Machine-learned estimates follow: all values approximate what the named method would give, and none is a calculation or measurement. Some random noise has been added.

The estimated r2SCAN result for the bulk-to-interface segregation energy of one Ru atom in an interstitial position in the interfacial region of amorphous Sc0.6La0.4O1.5/Si(001) (remark: an idealized interface; a learned potential made the glass) is -0.2 eV.
For a system consisting of the Pb/SiGe(110) heterointerface hosting interstitial Ru (remark: an idealized interface), the estimated r2SCAN interfacial segregation energy is -1.75 eV.
The estimated r2SCAN result for the segregation energy (minimum dopant energy over interface sites minus its energy within the semiconductor) of the Cr interstitial at the interface of Si(001) with an overlayer of amorphous Ga2O3 (remark: an idealized interface; a learned potential made the glass) is -0.15 eV.
Estimated r2SCAN puts the segregation energy (dopant energy at the best interface site minus that inside the semiconductor) for an extra Al atom between lattice sites placed at the Bi (arsenic type)-on-Si(111) interface (remark: an idealized interface) at -2.3 eV.
Method: estimated r2SCAN; property: segregation energy per atom (most stable interface position minus a position inside the semiconductor); structure: the Pt interstitial at the IrSi/SiGe(110) interface (remark: an idealized interface); value: -2.14 eV.
If you need the best-site segregation energy for the CoSi/Si(110) heterointerface hosting an interstitial Cl atom (remark: an idealized interface), estimated r2SCAN gives about -4.1 eV.
The predicted segregation energy (final minus initial energy as the dopant leaves the semiconductor interior for the best interface site) for the As_Si substitutional defect at the VGe2 (CrSi2 type)/SiGe(110) interface (remark: an idealized interface), using estimated r2SCAN, is about -1.44 eV.
The segregation energy per atom (most stable interface position minus a position inside the semiconductor) that estimated r2SCAN assigns to Ga occupying one Ge site at the interface of TaPd3 (relaxed from COD 1523443) on Ge(111) (remark: an idealized interface) is -0.6 eV.
The value we adopt for the estimated r2SCAN segregation energy (best interface site versus semiconductor bulk, negative values favour pile-up) of substitutional S on the Si site where LaGe meets Si(110) (remark: an idealized interface) is about -3.1 eV.
Estimated r2SCAN predicts the dopant segregation energy (positive if the dopant prefers the semiconductor interior to every interface site) for Al substituting for Si where HfRh3 meets Si(111) (remark: an idealized interface) to be -1.1 eV.
We report the estimated r2SCAN interfacial segregation energy for interstitial Zr in the interfacial region of Cr/Si(111) (remark: an idealized interface) as about -3.2 eV.
Estimated r2SCAN | N occupying one Si site at the interface that Si(001) forms with amorphous Ta0.6Si0.4O2.3 (remark: an idealized interface; a learned potential made the glass) | bulk-to-interface segregation energy | -1.63 eV
Estimated r2SCAN | a substitutional Se atom at the interface between amorphous Y0.8Ta0.2O1.7 and SiGe3(001) (remark: an idealized interface; a learned potential made the glass) | segregation energy per atom (most stable interface position minus a position inside the semiconductor) | -1.7 eV
Checked the estimated r2SCAN segregation energy (best interface site versus semiconductor bulk, negative values favour pile-up) for substitutional N at the junction of Ni3Ge (Cu3Au type) and Ge(001) (remark: an idealized interface) and got about -2.1 eV.
With estimated r2SCAN, the energy of segregation (dopant at the optimal interface site minus dopant in the semiconductor) for an interstitial Hf atom at the interface that Si(001) forms with Rh2Sb (remark: an idealized interface) is -2.3 eV.
The table lists the estimated r2SCAN segregation energy (energy change on moving the dopant from inside the semiconductor to its most stable interface site) for one Mo atom in an interstitial position at the Mo3Ge (A15)/Si(001) interface (remark: an idealized interface) as -3.1 eV.
We consider Pd at an interstitial site at the interface between amorphous HfTiO4 and Si(001) (remark: an idealized interface; a learned potential made the glass), for which the estimated r2SCAN best-site segregation energy (interface minus semiconductor interior) is about -0.33 eV.
According to estimated r2SCAN, the interfacial segregation energy for one Cl atom in an interstitial position at the interface that Si(111) forms with Rh2Si (remark: an idealized interface) equals -2.3 eV.
